Approximate values: calculated results with some random noise added.

The approximate HSE number for the E_mig within the (0 0 1) plane of Ru migration by the interstitial mechanism in BN (P63/mmc, hexagonal, charge +1, unpaired electrons: 1) (remark: If the spin changes on the way, to 3 unpaired electrons, the barrier in r2SCAN could be as low as 1.15 eV; If the spin changes on the way, to 3 unpaired electrons, the barrier in HSE06 could be as low as 1.23 eV) is 1.7 eV.
The value we adopt for the approximate HSE E_mig for 3D diffusion of N migration by the interstitial mechanism in CdTe (F-43m, zinc-blende, charge 0, unpaired electrons: 1) (remark: The search reached its limit of time before it had tried every likely hop, so a lower path is likelier than usual) is 0.9 eV.
Approximate r²SCAN E_mig for 3D diffusion for V(Zn)-mediated Be(Zn) diffusion in ZnTe (F-43m, No. 216, zinc-blende, q = -2): about 1.8 eV.
Next is interstitial nitrogen diffusion in ZrO2 (P2_1/c, No. 14, monoclinic, q = +3), where approximate HSE puts the E_mig within the (1 0 0) plane at 1.70 eV.
The approximate r²SCAN data give the E_mig within the (0 0 1) plane for V(Al)-mediated Sn(Al) diffusion in Al2O3 (R-3c, No. 167, corundum, q = -2) (remark: 1 of the search's elastic bands or relaxations gave no result, which could hide a lower path) as 2.29 eV.
